Compound & Functional & Remark & Estimated Tauc gap [eV] \\
\hline
amorphous Bi76Te24 oxide & ML-r²SCAN with HSE06's shift & a learned potential made the glass; this method failed a lab check & 3.25 \\
Ga$_{17}$Mg$_{19}$S$_{43}$Se$_{21}$ glass & ML-r²SCAN with HSE06's shift & a learned potential made the glass; this method failed a lab check & 2.50 \\
amorphous B48Si33Ge19 oxide & ML-r²SCAN with HSE06's shift & a learned potential made the glass; this method failed a lab check & 6.43 \\
Te$_{0.66}$B$_{0.34}$O$_x$N$_y$ glass (N/(N+O) = 0.26) & ML-r²SCAN with HSE06's shift & a learned potential made the glass; this method failed a lab check & 3.01 \\
Si$_{0.82}$Mg$_{0.18}$O$_x$N$_y$ glass (N/(N+O) = 0.32) & ML-r²SCAN with HSE06's shift & a learned potential made the glass; this method failed a lab check & 5.46 \\
As$_{26}$Se$_{31}$Te$_{43}$ glass & ML-r²SCAN with HSE06's shift & a learned potential made the glass; this method failed a lab check & 0.86 \\
As$_{36}$Ge$_{21}$S$_{43}$ glass & ML-r²SCAN with HSE06's shift & a learned potential made the glass; this method failed a lab check & 1.51 \\
amorphous La oxynitride with 12% N & ML-r²SCAN with HSE06's shift & a learned potential made the glass; this method failed a lab check & 3.18 \\
Ge$_{0.51}$Hf$_{0.49}$O$_x$N$_y$ glass (N/(N+O) = 0.22) & ML-r²SCAN with HSE06's shift & a learned potential made the glass; this method failed a lab check & 3.92 \\
amorphous Sb14Te36S25Se25 & ML-r²SCAN with HSE06's shift & a learned potential made the glass; this method failed a lab check & 0.83 \\
As$_{41}$Sb$_9$Te$_{50}$ glass & ML-r²SCAN with HSE06's shift & a learned potential made the glass; this method failed a lab check & 0.65 \\
amorphous Ge11In8Se81 & ML-r²SCAN with HSE06's shift & a learned potential made the glass; this method failed a lab check & 1.49 \\
As$_{23}$Ge$_{22}$Sb$_{28}$Te$_{27}$ glass & ML-r²SCAN with HSE06's shift & a learned potential made the glass; this method failed a lab check & 0.37 \\
amorphous Ca79Ni21 oxide & ML-r²SCAN with HSE06's shift & a learned potential made the glass; this method failed a lab check & 3.91 \\
Se$_{19}$Ta$_{64}$Zn$_{17}$ glass & ML-r²SCAN with HSE06's shift & a learned potential made the glass; this method failed a lab check & 2.62 \\
amorphous Zn39Zr28W20Ga13 oxide & ML-r²SCAN with HSE06's shift & a learned potential made the glass; this method failed a lab check & 4.18 \\
Ti$_{0.65}$Si$_{0.35}$O$_2$ glass & ML-r²SCAN with HSE06's shift & a learned potential made the glass; this method failed a lab check & 4.31 \\
Se$_{67}$Si$_{33}$ glass & ML-r²SCAN with HSE06's shift & a learned potential made the glass; this method failed a lab check & 2.58 \\
In$_{0.42}$Zn$_{0.3}$W$_{0.2}$Sn$_{0.08}$O$_{1.69}$ glass & ML-r²SCAN with HSE06's shift & a learned potential made the glass; this method failed a lab check & 3.28 \\
Al$_{0.7}$B$_{0.17}$Si$_{0.13}$O$_x$N$_y$ glass (N/(N+O) = 0.41) & ML-r²SCAN with HSE06's shift & a learned potential made the glass; this method failed a lab check & 4.92 \\
amorphous Mg80B20 oxynitride with 39% N & ML-r²SCAN with HSE06's shift & a learned potential made the glass; this method failed a lab check & 3.43 \\
amorphous Mo65La35 oxide & ML-r²SCAN with HSE06's shift & a learned potential made the glass; this method failed a lab check & 4.21 \\
As$_{29}$Sb$_{24}$Se$_{20}$Te$_{27}$ glass & ML-r²SCAN with HSE06's shift & a learned potential made the glass; this method failed a lab check & 0.82 \\
amorphous Nb65Zr21Mg14 oxide & ML-r²SCAN with HSE06's shift & a learned potential made the glass; this method failed a lab check & 4.28 \\